Estimates, from a fitted model

# ML-estimated longitudinal sound velocity v_L [km/sec]; ML-estimated Debye temperature θ_D [K]; ML-estimated room-temperature thermal conductivity [W/(cm K)]; ML-estimated Young's modulus [GPa]; ML-estimated enthalpy of formation [eV/atom]
Cu0.998Fe0.002O2: 5.6 430 0.180 117 -0.31
Hf6Mn2Al3B11: 6.6 570 0.203 372 -0.76
La3TmPd9: 4.04 230 0.312 106 -0.85
Sc2InC0.4N0.6: 6.3 440 0.223 182 -1.11
orthorhombic Mg2GeS4 (Pnma, #62): 5.7 370 0.0205 75 -1.19
hexagonal Ti2BS (P63/mmc, #194): 8.2 650 0.304 270 -1.24
Mg3Si3Ga2O12: 8.2 700 0.0399 216 -2.97
Ba3H6O8Pt: 3.81 270 0.0148 53 -1.77